Estimates for ideal, clean interfaces

[estimated r2SCAN+rVV10] Fm-3m LuS(100) on I-42d ZnSiAs2(110) (remark: this method failed a lab check: work of separation): work of interfacial separation = 1.36 J/m2
[estimated r2SCAN+rVV10] P-421c Pd4S(100) on Fd-3m La2Sn2O7(100) (remark: this method failed a lab check: work of separation): work of interfacial separation = 1.77 J/m2
[estimated r2SCAN+rVV10] HfW2(100) (Fd-3m) on Be(0001) (P63/mmc): work of interfacial separation = 4.05 J/m2
[estimated r2SCAN+rVV10] Ir3Si(001) (I4/mcm) on Dy(0001) (P63/mmc): work of interfacial separation = 4.86 J/m2
[estimated r2SCAN+rVV10] TmTl(110) (Pm-3m) on HfZrO4(10-2) (P21) [ferroelectric hafnia (210)] (remark: this method failed a lab check: work of separation): work of interfacial separation = 1.86 J/m2
[estimated r2SCAN+rVV10] Ta2Se(001) (P4/nmm) on Ta4N5(001) (I4/m): work of interfacial separation = 1.07 J/m2
[estimated r2SCAN+rVV10] LaCrO3(110) (Pnma) on ZnPdF6(01-12) (R-3): work of interfacial separation = 1.38 J/m2
[estimated r2SCAN+rVV10] HgIn(01-12) (R-3m) on Ni3S2(21-31) (R32): work of interfacial separation = 1.01 J/m2
[estimated r2SCAN+rVV10] HfSiS(001) (P4/nmm) on Ni2Ge(001) (Pnma): work of interfacial separation = 1.71 J/m2
[estimated r2SCAN+rVV10] KNdTe2(10-11) (R-3m) on ZrO2(100) (P42/nmc): work of interfacial separation = 0.71 J/m2
[estimated r2SCAN+rVV10] Fd-3m YIr2(110) on Fm-3m Ag(111): work of interfacial separation = 2.61 J/m2
[estimated r2SCAN+rVV10] ScPt3(100) (Pm-3m) on BaSnO3(100) (Pm-3m) (remark: this method failed a lab check: work of separation): work of interfacial separation = 2.9 J/m2